Task: estimate the ML-r²SCAN result for crystalline Nb₃Ta in contact with amorphous Al₂O₃ (remark: a learned potential made the glass; this method failed a lab check).
Answer: effective work function of the metal on the dielectric 3.95 eV

Q: What does ML-r2SCAN+rVV10 give for amorphous Al74La19B7 oxynitride with 44% N (remark: a learned potential made the glass)?
A: The density (d) is 3.91 g/cm3.

Q: What does ML-r²SCAN give for Ba₂Fe₄GeN₃ (space group P3, No. 143)?
A: The average linear thermal expansion coefficient at room temperature is 11.1 ppm/°C.

Task: estimate the ML-r²SCAN result for Sr₂GeZrO₆ (space group Fm3̄m, No. 225).
Answer: enthalpy of formation -3.06 eV per atom

Q: What does ML-r2SCAN+rVV10 with HSE06 band edges give for ML BiOI/Mg(0001) (remark: this method failed a lab check)?
A: The Ec − EF at the interface is -0.56 eV.

Task: estimate the ML-r2SCAN, quasi-harmonic to first order result for Zr₁₅TiN₇ (space group Fm3̄m, No. 225).
Answer: mean linear thermal expansion coefficient at room temperature from r2SCAN 6.0 ppm/°C

Q: What does ML-r²SCAN give for AgZnInF₆ (space group P3̄1c, No. 163) (remark: without LO-TO splitting)?
A: The maximum zone-center phonon frequency (no LO-TO splitting) is 485 1/cm.

Q: What does ML-r²SCAN give for Cu3Ir on amorphous Al2O3 (remark: a learned potential made the glass)?
A: The unrelaxed interfacial separation energy per unit area is 1.28 J/m^2.